Estimates, from a fitted model

# ML-estimated band gap [eV]
Zn0.07Mn0.93Ga2Se4 2.5
Tl2ZrF2(SO3)2 4.1
Pt3W0.8Ir1.2O7 1.4
Na2Cr4O13 2.0
orthorhombic ZnAgPS2 [Cmc21, no. 36] 2.2
VAg(BrO4)2 2.2
LiCrS1.6Se0.4 1.4
Si0.026Ge0.1642As0.8018Sn0.008 1.0
BiI0.4Br0.6 [C2/m] 0.17
Sr2GdTaO6 4.7
GaAs0.93Bi0.07 1.0
MnS0.9Se0.1 2.8
cubic LiZn0.5Hg0.5P [F-43m, no. 216] 1.2
Ca3Fe2O5Cl1.5Br0.5 2.1
LiNO2.7C0.3 4.3
CsNa0.3K1.7Sb 1.0
trigonal CaAg2S2 [P-3m1, no. 164] 2.2
NaYTe2 2.3
La0.15Ce0.35Sr0.475Ca0.025FeO3 1.8
Bi6Ga2GeS14 1.6
Ca2GeSe4 2.1
In3BrO4 3.0
ZnSe0.92O0.08 2.4
Ba2MgP2 1.4